Estimates, from a fitted model

For each compound: ML-estimated volume per atom V₀ [Å³/atom]; ML-estimated Young's modulus E [GPa]
Rb4 Rh3 S14 | 25 33
K1 Na1 O5 Ta1 Tm1 | 14.5 110
Cs2 Mg1 S8 Sn3 | 29 31
Dy7Ni6Sn23 | 23 100
Mo2 Si1 | 14.3 330
I3 O12 Sc1 | 14.1 74
C1 Eu2 Sb1 | 28 58
As4 Cl1 H4 N1 O6 | 13.1 35
F6 Ga2 V1 | 14.0 54
Nb3VNi2 | 14.9 200
Ag2 Dy1 Si2 | 18.3 140
Ca2 Ni1 O2 Pt2 Se2 (I4/mmm, no. 139) | 16.4 90
Sc$_{0.2}$Cu$_{0.8}$ | 13.5 130
BaNa2P2O7 | 13.7 64
NiSe$_{0.4}$Te$_{1.6}$ | 21 67
Bi5 O10 Sb1 | 15.5 100
Ag1 K1 Se3 Sn1 | 29 27
Mg1 Re1 S6 Sr2 (Fm$\bar{3}$m, no. 225) | 22 75
Ca3 O12 Rb2 Se4 | 17.3 45
Ba2 Mo3 Si1 | 25 67
Li$_{0.8}$S$_{0.2}$Hg | 18.4 47
As3 Ce4 | 27 90
Bi8 Nb3 Pt3 Se6 Te10 | 27 47
Ba3 Te9 Ti2 Zr1 | 32 48
Cl3 Fe1 H4 K1 O2 | 15.2 30
LiNi$_{0.4}$Al$_{0.1}$Co$_{0.425}$Sr$_{0.075}$O$_2$ | 8.7 180
K3BiAs2O8 (P-3) | 16.4 54
Ca1 O10 Si3 Y2 | 12.6 150
GaAs3H2O10 | 11.5 90
Sr2Sb2H10CCl2O11 (P21/c) | 12.1 40
Ba2 In1 Li1 S4 | 26 59
Rb4Au2TeO6 (P21/c) | 21 35